Values estimated by a neural network for materials that may not exist (not simulated directly)

BiRuO4 [#63]
functional: ML-r2SCAN
ΔHf: -1.16 eV/atom

glassy 41SnO2·41GeO2·18ZnO
functional: ML-r2SCAN+rVV10
remark: a learned potential made the glass
Young's modulus of elasticity: 95 GPa

InAsSe3S [#1]
functional: ML-r2SCAN+rVV10
electron band mass: 0.72 mₑ

Sc2TiO5 [#14], vacant oxygen site
functional: ML-DD-RSH-CAM
remark: further charges may be stable
charge-state transition level (0/-) referenced to the VBM: 5.56 eV

Ra7Cu16ZnO24 [P-1]
functional: ML-r2SCAN+U
ΔHf: -1.44 eV/atom

PtHf5Sn6S24 [#162], temperature: 300
functional: ML-r2SCAN+rVV10
isotopically pure average lattice thermal conductivity at 300 K (r2SCAN, BTE): 5.2 W/mK

CsSAs (110) surface [#198]
functional: ML-r2SCAN
oxygen adsorption energy calculated with the r²SCAN functional: 1.02 eV

YPdZn4 (110) surface [#216]
functional: ML-r2SCAN
work function: 4.05 eV

KNd(SO4)2 [#2]
functional: ML-r2SCAN
shear modulus G: 27.3 GPa

Pm-3n Nb3Te(100) on Pnma GaO2H(100)
functional: ML-r2SCAN+rVV10 with HSE06 band edges
remark: this method failed a lab check
n-type barrier height: 0.79 eV

single-layer α-In2Se3 (tetrahedral In down)/HfTe2 interface
functional: ML-r2SCAN+rVV10
work per unit area to rigidly separate the interface: 0.26 J m-2

interface of ZnO with Mg0.125Cd0.0625Zn0.8125O, coherently strained to (0001)-oriented Cd0.25Zn0.75O
functional: ML-HSE06 with spin–orbit coupling
remark: this method failed a lab check
conduction band discontinuity ΔEc (positive if higher in Mg0.125Cd0.0625Zn0.8125O): 0.02 eV

ScPtSi (101) surface [#62]
functional: ML-BEEF-vdW, on RPBE's structures
BEEF-vdW-computed energy of adsorption for OOH: 1.90 eV

NaYbSiO4 [#62]
functional: ML-HSE06
predicted band-gap energy: 4.85 eV

MgNi3 [#221]
functional: ML-r2SCAN
bulk modulus B0: 148 GPa

glassy Bi36Ge26Te12Se26
functional: ML-r2SCAN with HSE06's shift
remark: a learned potential made the glass; this method failed a lab check
predicted Eg (Tauc): 0.66 eV